Surrogate-model predictions

{"compound": "Cr2AlC(0001) on a V3B2(110) substrate", "method": "estimated r²SCAN+rVV10", "work of separation [J/m²]": 5.76}
{"compound": "CrSb(10-10) on an Ag(100) substrate", "method": "estimated r²SCAN+rVV10", "work of separation [J/m²]": 1.52}
{"compound": "TaAs(103) on a Pd3Te2(021) substrate", "method": "estimated r²SCAN+rVV10", "work of separation [J/m²]": 1.87}
{"compound": "MnPt(001) on a Li(100) substrate", "method": "estimated r²SCAN+rVV10", "work of separation [J/m²]": 2.76}
{"compound": "Cu2HgGeS4(110) on a ScN(100) substrate", "method": "estimated r²SCAN+rVV10", "work of separation [J/m²]": 0.84}
{"compound": "Pm-3m ScPt(111) on R3m MoS2(0001)", "method": "estimated r²SCAN+rVV10", "remark": "this method failed a lab check: work of separation", "work of separation [J/m²]": 1.35}
{"compound": "Pt(111) on a NaBr(100) substrate", "method": "estimated r²SCAN+rVV10", "remark": "this method failed a lab check: work of separation", "work of separation [J/m²]": 0.65}
{"compound": "film of Hf(0001) on rutile-structured SiO2(110)", "method": "estimated r²SCAN+rVV10", "remark": "this method failed a lab check: a work of adhesion's change between two substrates", "work of separation [J/m²]": 2.15}
{"compound": "ZrRu(100) on a Co2B(101) substrate", "method": "estimated r²SCAN+rVV10", "work of separation [J/m²]": 4.99}
{"compound": "ThRh3(110) on a cubic CdS(100) substrate", "method": "estimated r²SCAN+rVV10", "remark": "this method failed a lab check: work of separation", "work of separation [J/m²]": 2.22}
{"compound": "hexagonal CdSe(11-20) on a BaS(100) substrate", "method": "estimated r²SCAN+rVV10", "work of separation [J/m²]": 0.4}
{"compound": "hexagonal NbN(10-12) on a ZrIr3(100) substrate", "method": "estimated r²SCAN+rVV10", "work of separation [J/m²]": 5.22}
{"compound": "MoN(11-20) on a ScPt3(111) substrate", "method": "estimated r²SCAN+rVV10", "work of separation [J/m²]": 3.84}
{"compound": "PtCoO2(0001) on a ThO2(111) substrate", "method": "estimated r²SCAN+rVV10", "remark": "this method failed a lab check: work of separation", "work of separation [J/m²]": 2.49}
{"compound": "Ti3AlC(100) on a ThTe(100) substrate", "method": "estimated r²SCAN+rVV10", "work of separation [J/m²]": 3.05}
{"compound": "P-6m2 ZrTe(10-11) on Pnma GeSe(100)", "method": "estimated r²SCAN+rVV10", "remark": "this method failed a lab check: work of separation", "work of separation [J/m²]": 1.48}
{"compound": "Pt3Si(11-1) on a VNi3(112) substrate", "method": "estimated r²SCAN+rVV10", "work of separation [J/m²]": 4.42}
{"compound": "R3m MoS2(0001) on Pna21 CdP2(100)", "method": "estimated r²SCAN+rVV10", "work of separation [J/m²]": 0.37}
{"compound": "Ta2N(10-10) on a Ni3B(001) substrate", "method": "estimated r²SCAN+rVV10", "work of separation [J/m²]": 4.51}
{"compound": "P4/nmm PrOI(001) on Pm-3m SrZrO3(100)", "method": "estimated r²SCAN+rVV10", "work of separation [J/m²]": 0.37}
{"compound": "As(0001) on a MoSi2(001) substrate", "method": "estimated r²SCAN+rVV10", "work of separation [J/m²]": 0.97}
{"compound": "Ba2Nb5O9(001) on a Cu3Al(021) substrate", "method": "estimated r²SCAN+rVV10", "work of separation [J/m²]": 1.41}
{"compound": "β-W(100) on a ferroelectric orthorhombic ZrO2(100) substrate", "method": "estimated r²SCAN+rVV10", "remark": "this method failed a lab check: work of separation", "work of separation [J/m²]": 2.9}
{"compound": "film of Pd(111) on diamond-structured C(001)", "method": "estimated r²SCAN+rVV10", "remark": "this method failed its lab check", "work of separation [J/m²]": 3.75}
{"compound": "CaTi2O4(010) on a CaCrO4(110) substrate", "method": "estimated r²SCAN+rVV10", "remark": "this method failed a lab check: work of separation", "work of separation [J/m²]": 2.5}
{"compound": "R3m GeTe(11-20) on I-42m Cu2ZnSiTe4(110)", "method": "estimated r²SCAN+rVV10", "work of separation [J/m²]": 0.63}
{"compound": "P21/m NbSe3(10-1) on I41md TaAs(103)", "method": "estimated r²SCAN+rVV10", "work of separation [J/m²]": 0.51}
{"compound": "Al(100) on a ZrNi3(10-10) substrate", "method": "estimated r²SCAN+rVV10", "work of separation [J/m²]": 4.01}
{"compound": "Pd3P2S8(0001) on a NaYS2(0001) substrate", "method": "estimated r²SCAN+rVV10", "work of separation [J/m²]": 0.26}
{"compound": "La2O2Se(01-11) on a SrTiO3(100) substrate", "method": "estimated r²SCAN+rVV10", "work of separation [J/m²]": 1.32}
{"compound": "ScGe2(021) on a KDyS2(10-14) substrate", "method": "estimated r²SCAN+rVV10", "remark": "this method failed a lab check: work of separation", "work of separation [J/m²]": 0.78}
{"compound": "film of Au(001) on LaScO3(100)", "method": "estimated r²SCAN+rVV10", "remark": "this method failed a lab check: a work of adhesion's change between two substrates", "work of separation [J/m²]": 1.07}